Surrogate-model predictions

α-Al2O3, Ga in place of one Al atom paired with an extra, interstitial K atom / surrogate HSE06 / E_B (neutral) 1.16 eV
ceria (CeO2) (space group Fm-3m), 1NN complex of a single Ga atom replacing Ce with P occupying one Ce site / ML-estimated HSE06 / binding energy (positive if they attract) (Ga_Ce(-1) + P_Ce(-1) → Ga_Ce–P_Ce(-2)) 0.47 eV
rock-salt MgO, interstitial N atom next to C at a site normally held by O / ML-HSE06 / complex binding energy for total charge +3 3.74 eV
α-quartz SiO2, extra K atom between lattice sites and the F-on-O substitution side by side / surrogate HSE06 / binding energy (positive if they attract) (F_O(+1) + K_i(+1) → F_O–K_i(+2)) -0.86 eV
wurtzite GaN (space group P63mc), Be_i-Be_i pair / estimated HSE06 / binding energy (positive if they attract) (between neutral defects) -0.05 eV
cuprite (Cu2O), nearest-neighbor pair of an O atom at an interstitial site and Nb replacing a Cu atom / ML-predicted HSE06 / binding energy (positive if they attract) (Nb_Cu(+1) + O_i(0) → Nb_Cu–O_i(+1)) 1.54 eV
cubic ZnSe, Be substituting for Zn paired with an Y_Zn substitution / ML-HSE06 / charge-conserving binding energy for Be_Zn(0) + Y_Zn(+1) → Be_Zn–Y_Zn(+1) 0.16 eV
4H-SiC, silicon substituting for carbon next to a vacancy on the silicon site / ML-predicted HSE06 / binding energy (attraction positive) for Si_C(0) + v_Si(-1) → Si_C–v_Si(-1) 2.44 eV
InGaZnO4 (space group P2/m), nearest-neighbor pair of zinc replacing a gallium atom and an Ag_In substitution, an ordered alloy / ML-HSE06 / binding energy associated with Ag_In(0) + Zn_Ga(-1) → Ag_In–Zn_Ga(-1) 0.14 eV
diamond cubic Si, N_Si-Li_i pair / ML-predicted HSE06 / binding energy of the pair in charge state 0 1.23 eV
wurtzite ZnO, extra, interstitial Cl atom paired with interstitial Zn / ML-estimated HSE06 / binding energy of the neutral pair -0.12 eV
polar orthorhombic HfO2 (space group Pca21), Lu on Hf's site next to Y on Hf's site / surrogate HSE06 / binding energy (positive if they attract) (Lu_Hf(0) + Y_Hf(0) → Lu_Hf–Y_Hf(0)) 0.72 eV
2H-MoS2 (space group P63/mmc), O substituting for S next to an extra, interstitial Li atom / ML-predicted HSE06 / binding energy in the neutral charge state 0.09 eV
germanium, Cd on the Ge sublattice paired with the Na interstitial at nearest-neighbour distance / surrogate HSE06 / stabilization energy of the pair in Cd_Ge(-2) + Na_i(+1) → Cd_Ge–Na_i(-1) 0.71 eV
beta-Si3N4, Al_Si-Fe_Si pair / ML-HSE06 / binding energy, neutral complex from neutral partners 0.53 eV
monoclinic ZrO2, substitutional Ta on the Zr site next to substitutional Ta on the Zr site / ML-estimated HSE06 / equilibrium binding energy at the conduction band's bottom 0.18 eV
cubic diamond (C), one Ag atom in place of a host C atom as a nearest neighbour of Ge at a site normally held by C / ML-HSE06 / binding energy of the complex formed via Ag_C(0) + Ge_C(0) → Ag_C–Ge_C(0) 1.26 eV
zinc-blende GaSb (space group F-43m), arsenic substituting for gallium paired with carbon on the antimony site / surrogate HSE06 / pair binding energy for a Fermi level at mid-gap 0.27 eV
2H-WSe2 (space group P63/mmc), substitutional C on the Se site directly beside Ga substituting for Se / surrogate HSE06 / complex binding energy with E_F at mid-gap 0.73 eV
anatase TiO2, nearest-neighbor pair of a N atom at an interstitial site and Ta in place of one Ti atom / ML-predicted HSE06 / fixed-charge binding energy (q = +3) -0.22 eV
beta-Ga2O3 (space group C2/m), nearest-neighbour configuration of Ga at an interstitial site and a vacancy left by a missing O atom / ML-estimated HSE06 / binding energy (attraction positive) for v_O(0) + Ga_i(+3) → v_O–Ga_i(+3) 1.1 eV
BN (space group F-43m), Mn in place of one B atom paired with a vacancy on the B site / surrogate HSE06 / neutral binding energy 2.42 eV
zinc-blende GaAs (space group F-43m), indium at a gallium site next to a niobium atom occupying a gallium site / estimated HSE06 / complex binding energy, In_Ga(0) + Nb_Ga(+2) → In_Ga–Nb_Ga(+2) 0 eV
A-type La2O3, Si on the La site beside Al at a La site / ML-estimated HSE06 / binding energy (positive if they attract) (Fermi level at mid-gap) 0.32 eV
wurtzite AlN (space group P63mc), Mo_Al substitutional defect directly beside an interstitial N atom / ML-estimated HSE06 / binding energy (positive if they attract) (Mo_Al(+1) + N_i(0) → Mo_Al–N_i(+1)) 1.92 eV
bixbyite In2O3, Si_In-N_i pair / ML-estimated HSE06 / fixed-charge binding energy for Si_In(+1) + N_i(+1) → Si_In–N_i(+2) 0.85 eV
α-SnO (space group P4/nmm), nearest-neighbour pair of the Ta_Sn substitutional defect and Y on the Sn sublattice / surrogate HSE06 / binding energy of the pair in charge state +2 -0.16 eV
C-type Y2O3, C in place of one O atom paired with a vacancy on the O site / ML-estimated HSE06 / binding energy (positive if they attract) (Fermi level at mid-gap) 0.5 eV
Hf0.5Zr0.5O2 in hafnia's polar orthorhombic form, with Hf and Zr in alternate (001) planes, complex of Lu substituting for Zr and a Na atom occupying a Hf site / estimated HSE06 / reaction energy gain for Lu_Zr(0) + Na_Hf(+1) → Lu_Zr–Na_Hf(+1) 0.73 eV
bulk 2H-WS2, first-neighbour pair formed by Re substituting for W and substitutional Ti on the W site / estimated HSE06 / energy released by the reaction Re_W(+1) + Ti_W(-2) → Re_W–Ti_W(-1) 0.98 eV